W₁₄TiIn (P4/mmm, no. 123) by ML-r²SCAN → calculated density 17.7 g/cm3